Estimates, from a fitted model

At 300 K, C$_{4}$CsK$_{4}$O$_{12}$Sc has an ML-estimated refractive index of 1.6.

Slide 4: AgP$_{2}$S$_{4}$Ta at a glance
ML-estimated band gap: 1.6 electron volts